Machine-learning estimates, not calculations

monoclinic ZrO2 (space group P21/c), Mg replacing a Zr atom next to a vacancy on the Zr site by estimated HSE06 (remark: shallow levels aren't counted) => ε(-2/-4) − E_V 2.23 eV
zinc-blende InP, nearest-neighbour pair of the Cd-on-In substitution and one Ni atom in an interstitial position by surrogate HSE06 (remark: shallow levels aren't counted) => +1/0 thermodynamic level (from VBM) 0.61 eV
α-quartz silica, vanadium interstitial next to carbon substituting for oxygen by ML-predicted hybrid DFT (HSE06) (remark: shallow levels aren't counted) => ε(+1/+2) − E_v 1.54 eV
4H-SiC, As on C's site next to Be on Si's site by estimated HSE06 (remark: shallow levels aren't counted) => E(+1/0) − E_VBM 0.24 eV
wurtzite GaN, interstitial Fe next to interstitial Li by estimated HSE06 (remark: shallow levels aren't counted) => ε(+3/+2) − E_V 0.48 eV
zinc-blende ZnTe, F on Te's site next to interstitial Li by ML-estimated HSE06 (remark: shallow levels aren't counted) => position of the +2/0 level above the VBM 1.15 eV
Si2N2O (space group Cmc21), S-on-O substitution immediately neighbouring P substituting for Si by ML-HSE06 (remark: shallow levels aren't counted) => position of the +1/-1 level above the VBM 4.26 eV
β-Si3N4, substitutional Zn on the Si sublattice paired with the Si vacancy by surrogate HSE06 (remark: shallow levels aren't counted) => transition level above valence band (-3/-4) 2.57 eV
rutile SnO2 (space group P42/mnm), nearest-neighbour configuration of substitutional La on the Sn site and one S atom in place of a host O atom by ML-estimated HSE06 (remark: shallow levels aren't counted) => transition level above valence band (+1/-1) 1.87 eV
cubic Sc2O3 (space group Ia-3), extra Be atom between lattice sites immediately neighbouring Mo occupying one Sc site by ML-predicted HSE06 (remark: shallow levels aren't counted) => thermodynamic +4/+3 level above the valence band 1.99 eV
β-Ga2O3, Fe on the Ga sublattice as a nearest neighbour of substitutional Fe on the Ga site by ML-predicted HSE06 (remark: shallow levels aren't counted) => transition level above valence band (0/-1) 3.83 eV
θ-Al2O3, complex of La at an Al site and substitutional Ti on the Al sublattice by surrogate HSE06 (remark: shallow levels aren't counted) => thermodynamic +2/+1 level above the valence band 0.21 eV